Estimates, from a fitted model

For each compound: ML-estimated formation energy [eV/at.]; ML-estimated volume per atom [Å³]; ML-estimated Debye temperature θ_D [K]; ML-estimated coefficient of thermal conductivity [W/(m K)]
H₇Pd is 0.17 9.17 238 3.6
SBr₄ is -0.13 32.7 116 1.0
Y₂(WO₄)₃ is -2.8 16.74 281 2.8
TlBF₆ is -2.5 13.74 189 1.8
Zn₀.₉Cr₀.₁O is -1.8 12.01 424 11
V₂AlH₄NO₈ is -1.9 10.26 482 2.1
Pt₀.₉₇S₁.₉₈O₀.₀₂ is -0.36 18.27 247 64
Si₂SnCo₄ is -0.35 12.67 441 15
Al₃DyO₆ is -3.6 10.43 677 5.8
Tb5Sb3 is -1.1 27.5 225 5.3
F10K4Ni3 [Cmce] is -2.7 13.81 429 3.6
K3PrGe3C3 is -0.12 23.9 244 3.2
Rb2SnS6 is -0.80 27.5 185 1.0
GeI₆ is -0.21 43.1 105 0.57
SrMgCl4 is -2.5 25.7 245 1.3
MgGa₂H₈ is 0.00 13.66 273 4.4